Learned estimates of DFT results for possibly hypothetical materials (not calculations):

[ML-r²SCAN] Cs₃GaGe₂O₇ (C2/c): effective mass (holes) = 15.3 m_0
[ML-r2SCAN+rVV10] BaSiSe3 (Cmmm): effective mass (holes) = 0.90 m_0
[ML-r²SCAN] CaFeIO₆ (Cm): effective mass (holes) = 12.3 m_0
[ML-r2SCAN+rVV10] C₄H₁₂V₂F₄N₂O₄ (C2/c): effective mass (holes) = 13.8 m_0